Estimated by a model fitted to DFT

hexagonal Nb3Te4 (10-10)/vacancy-ordered double perovskite Cs2ZrCl6 (110) stack by ML-r²SCAN+rVV10 (remark: this method failed a lab check: work of separation) => work of separation 0.57 J/m²
Ce (111)/PbF2 (110) (fluorite structure) interface by ML-r²SCAN+rVV10 (remark: this method failed a lab check: a work of adhesion's change between two substrates) => work of separation 2.17 J/m²